Predictions of a model fitted to DFT for possibly hypothetical materials (not first-principles results):

Task: estimate the ML-r²SCAN result for intermetallic NbBiIr2Pb in P1, #1 (300 K).
Answer: isotopically pure lattice thermal conductivity 4.4 W/(m K)

Q: What does ML-r²SCAN give for Ba6Sr2N4Cl3F in R-3m (at 300 K)?
A: The isotopically pure lattice thermal conductivity is 1.27 W/(m K).

Q: What does ML-r2SCAN+rVV10 give for ZnSi2HgS7 in Pna21 (at 300 K)?
A: The isotopically pure lattice thermal conductivity is 0.87 W/(m K).

Q: What does ML-r²SCAN give for Ba3Gd4O9 in R3?
A: The mean lattice thermal conductivity with one isotope of each element at 300 K by the Boltzmann equation in r2SCAN is 1.21 W/(m K).

Q: What does ML-r2SCAN+U give for GaInCrPmO6 in P2/m, #10 (300 K)?
A: The isotopically pure lattice thermal conductivity is 5.7 W/(m K).

Task: estimate the ML-r²SCAN result for CaCd2Ga10S18 (calcium cadmium gallium sulfide) in Pc, #7 (300 K).
Answer: isotopically pure lattice thermal conductivity 1.65 W/(m K)

Task: estimate the ML-r²SCAN result for CuAlY2Sr3As4P6 in P-42c, #112.
Answer: mean lattice thermal conductivity with one isotope of each element at 300 K by the Boltzmann equation in r2SCAN 1.60 W/(m K)

Q: What does ML-r²SCAN give for Bi4ZnO9 in P2/c (at 300 K)?
A: The isotopically pure lattice thermal conductivity is 1.49 W/(m K).

Q: What does ML-r²SCAN give for SrLi3ZnB7O14 in P4/mmm (at 300 K)?
A: The isotopically pure lattice thermal conductivity is 3.06 W/(m K).

Task: estimate the ML-r2SCAN+rVV10 result for Cs2LaNpSe4 (cesium lanthanum neptunium selenide) in P-3m1, #164 (temperature: 300).
Answer: mean lattice thermal conductivity with one isotope of each element at 300 K by the Boltzmann equation in r2SCAN 2.47 W/(m K)

Task: estimate the ML-r2SCAN+rVV10 result for Al2MgSb2Se in Pmn21, #31 (temperature: 300).
Answer: mean lattice thermal conductivity with one isotope of each element at 300 K by the Boltzmann equation in r2SCAN 15.5 W/(m K)

Q: What does ML-r2SCAN+rVV10 give for Ca5Na2Si4S8 in P-3m1, #164 (300 K)?
A: The isotopically pure lattice thermal conductivity is 4.8 W/(m K).

Task: estimate the ML-r²SCAN result for Cl4Se7S in P1, #1.
Answer: mean lattice thermal conductivity with one isotope of each element at 300 K by the Boltzmann equation in r2SCAN 0.42 W/(m K)

Q: What does ML-r²SCAN give for Ca4P6N12S in P1, #1 (300 K)?
A: The isotopically pure lattice thermal conductivity is 3.7 W/(m K).

Task: estimate the ML-r2SCAN+U result for CoSb2O6 in P-31m (at 300 K).
Answer: isotopically pure lattice thermal conductivity 12.5 W/(m K)

Q: What does ML-r²SCAN give for calcium monophosphide (CaP) in P-62m, #189 (300 K)?
A: The isotopically pure lattice thermal conductivity is 8.2 W/(m K).